Approximate values from a learned model for known or invented materials (not first-principles results):

SrO (strontium oxide) [P6_3/mmc], P at the O position / ML-r2SCAN with HSE06 band edges (remark: further charges may be stable) / transition level ε(0/-1) measured from the VBM: 2.5 eV
Ag2AlBS4 [I-4], Fe at the Al position / ML-r2SCAN with HSE06 band edges (remark: further charges may be stable) / transition level ε(0/-1) measured from the VBM: 1.6 eV
ordered Hf0.75Zr0.25S2 [R-3m], Co at the Hf position / ML-DD-RSH-CAM (remark: further charges may be stable) / transition level ε(0/-1) measured from the VBM: 0.6 eV
MgSiAsN [I2_12_12_1], Ni at the Mg position / ML-r2SCAN with HSE06 band edges (remark: further charges may be stable) / transition level ε(0/-1) measured from the VBM: 1.5 eV
sulvanite-type copper vanadium selenide, F at the Se position / ML-HSE06 (remark: further charges may be stable) / transition level ε(0/-1) measured from the VBM: 1.0 eV
C16H20CuN14 [P-1], Ni at the Cu position / ML-HSE06 (remark: further charges may be stable) / transition level ε(0/-1) measured from the VBM: 3.3 eV
Ge2SiO6 [C2/c], As at the Si position / ML-r2SCAN with HSE06 band edges (remark: further charges may be stable) / transition level ε(0/-1) measured from the VBM: 3.9 eV
Ba3Y2O6 [I4/mmm], H at the O position / ML-HSE06 (remark: further charges may be stable) / transition level ε(0/-1) measured from the VBM: 3.7 eV